Estimates, from a fitted model

For each compound: ML-estimated static dielectric constant; ML-estimated thermal conductivity k [W/(m K)]; ML-estimated Debye temperature [kelvins]
O₈Ta₂TiZn 30.0, 2.24, 450
Au₄O₁₈P₃Tb₃ 8.9, 3.59, 320
Ca0.78Sr0.22MnO3 36.2, 2.64, 620
O₆PrSbTi 21.7, 3.73, 450
Be₀.₂Mg₀.₈O 9.8, 17.2, 930
KLi₃O₄Si 7.4, 2.05, 590
Ge₀.₅₉Ti₀.₄₁O₂ 25.9, 6.6, 650
Ca₄Mn₂O₁₂Rb₄Si 10.3, 1.51, 380
Cd₀.₉Zn₀.₁As₂ 16.9, 1.72, 220
IMn₂NbO₁₀Sb₄ 19.3, 1.33, 270
Co₀.₁₅Mn₁.₈₅AlMoO₆ 20.4, 3.12, 520
MnNi(SiO3)2 8.1, 4.36, 590
HoTiNbO6 25.6, 2.14, 480
Br₂O₃Si₂ 4.00, 2.36, 240
FO₂P 4.01, 3.27, 270
La₂O₁₃S₂Se₂ (No. 2) 9.0, 1.73, 290
Ca₂NbNdO₆ 28.5, 1.94, 470
NbO₆TbTi 28.3, 2.11, 480
PbMo₀.₈Hf₀.₂O₃ 59, 1.61, 300
B₆Mn₂S₁₃ 6.8, 4.99, 320
Gd2MnFeO6 21.5, 2.74, 430
CF₃V 5.6, 4.79, 390
In0.67Ga0.33As 14.6, 8.2, 260
GeO 14.2, 6.4, 380
CoEuO₅Si 11.7, 4.87, 460
Ge₂Na₆O₇ 6.8, 3.26, 420
Sm2MnCuO6 19.7, 2.40, 410
Sr3Nb2ZnO9 (P-3m1) 46.7, 2.15, 400
BeCoCO₄(OH) 6.5, 3.71, 550
BaMgO₃ 13.1, 2.49, 390
Ca₂EuNbO₆ 27.4, 2.57, 470
La₂MnO₆Si 20.5, 3.00, 450